1. Nb3Mo2Rh (space group Cmmm, no. 65): ML-r2SCAN real dielectric function ε1(633 nm) -8.9
2. ordered K0.25Na0.75ClO4 (space group Pmmm, no. 47): ML-r2SCAN vibrational contribution to the free energy at 1000 K -214 meV atom⁻¹
3. KCeAsO5 (space group C2/c, no. 15): ML-r2SCAN shifted to the HSE06 gap photon energy at which the direct absorption coefficient reaches 1 μm⁻¹ 4.34 eV
4. Sr2ZrO4 (space group C2/m, no. 12): ML-r2SCAN birefringence 0.086
5. P4_2/mnm GeO2(110) covered by P6_3/mmc BN(0001), coincidence cell 2: ML-r2SCAN+rVV10 dipole-induced potential shift at the interface -0.22 eV
6. cadmium selenide (space group P6_3mc, no. 186): ML-r2SCAN+rVV10 and r2SCAN maximum shear piezoelectric charge constant 12.8 pC/N
7. MgCoAg2Cl6 (space group Pbca, no. 61): ML-r2SCAN+U shifted to the HSE06 gap photon energy at which the direct absorption coefficient reaches 10 μm⁻¹ 4.81 eV
8. Sr8Pd2Sn (space group Imm2, no. 44): ML-r2SCAN ε2 at 3 eV excluding the intraband (Drude) term 5.58
9. Sr3PbO (space group Pm-3m, no. 221): ML-r2SCAN+rVV10 Im(ε) at 633 nm 8.9
10. Sr2Sc4Ga5Pd7 (space group P2/c, no. 13): ML-r2SCAN calculated density 6.95 g/cm³
11. LaGaMgAl4 (space group P4/mmm, no. 123): ML-r2SCAN ε2 at 0.75 eV excluding the intraband (Drude) term 59
12. Zr7Ta8VZn8 (space group Fmmm, no. 69): ML-r2SCAN reflectance at the dip 51.8 %
13. GdV (space group Cmcm, no. 63): ML-r2SCAN abs(P(EF)) 17.1 %
14. Eu7H12F2 (space group P-6, no. 174): ML-r2SCAN cohesive energy 3.28 eV atom⁻¹
15. Fr6Cl5F (space group C2/m): ML-r2SCAN + spin-orbit coupling spin-splitting strength α in the conduction band 0.0000 eV Å
16. Ag2Al2TeSe3 (space group C2): ML-r2SCAN+rVV10 E_coh with spin-orbit coupling 3.58 eV atom⁻¹